Estimates, from a fitted model

Columns: ML-estimated elastic constant C11 [GPa]; ML-estimated volume per atom [Å³]; ML-estimated bulk modulus [GPa]
VCo is 250, 12.21, 199
Ag0.97Au0.03 is 130, 17.07, 106
ytterbium digermanide is 120, 20.8, 69
Fe₄VSiB₂ is 380, 9.83, 227
RbN is 30, 26.1, 16.7
Cs₃Tb₂I₉ is 24, 45.6, 11.9
LiRu₄Sb₁₂ is 170, 22.6, 104
Rb₄Cl₆ is 24, 34.6, 13.0
Ga3W5 is 410, 15.13, 248
Ge₀.₀₃Hf₀.₉₇N₁.₃₃ is 420, 11.00, 231
TaMnSe [Im-3m] is 190, 16.86, 106
Pd0.9977In0.0023 is 230, 14.91, 191
CoGd₂O₄ is 210, 12.96, 144
Zr2Sn [P63/mmc] is 200, 21.8, 109
Nb3.74Pb0.26 [Pm-3n] is 250, 18.25, 178
Fe3In2(SiO4)3 is 260, 10.79, 161
LuNi2B2Si is 290, 11.57, 182
Sr₀.₁Cd₀.₉S [P6₃mc, no. 186] is 78, 25.2, 57
Cu₂P₃Au₃O₁₄ is 120, 12.80, 52
Pt₀.₉₃Ag₀.₀₇ is 340, 15.13, 274
Cr₂Co₃ is 300, 11.35, 200
Gd₃Al₀.₂₅Cr₀.₇₅N₀.₉₀₅O₀.₁ is 140, 22.1, 82
Tb₂Ti₂S₇ is 130, 19.76, 88
Sb₂Te₂.₃₄Se₀.₆₆ is 76, 30.9, 39.3
Cs₃BaBr₄Cl is 34, 39.4, 16.6
VAu is 250, 15.20, 177
F₂ is 6.3, 15.15, 4.01
SnY [Pm-3m] is 120, 27.0, 67
Pb₀.₂₅Ba₀.₇₅F₂ is 90, 18.63, 56
Li0.9Ta0.1 is 24, 20.3, 17.8
CeSn₁₂Ru₄ is 170, 21.8, 98
NbCrMo is 340, 15.49, 238